According to ML-DFT-r2SCAN, Na3BS3 in C2/c has a vib. free energy (298 K) of -3 meV/atom.
According to ML-DFT-r2SCAN, BiMgSbTeO8 in C2 has a vib. free energy (298 K) of 43 meV/atom.
At the ML-DFT-r2SCAN level, Ho4N2Se3 in C2/m shows a vib. free energy (298 K) of -14 meV/atom.
At the ML-r2SCAN+rVV10 level, CdLi2Br2Cl2 in I4/mmm shows a vib. free energy (298 K) of -34 meV/atom.
At the ML-r2SCAN+rVV10 level, NpSc2Na3S6 in C2/m shows a vib. free energy (298 K) of -8 meV/atom.
At the ML-DFT-r2SCAN level, Ho2O2Te in Fmm2 shows a vib. free energy (298 K) of -3 meV/atom.
According to ML-r2SCAN+U, Mo2LaSrO8 in I-4 has a vib. free energy (298 K) of 31 meV/atom.
At the ML-DFT-r2SCAN level, Mg15NbSi16O48 in Cm shows a vib. free energy (298 K) of 78 meV/atom.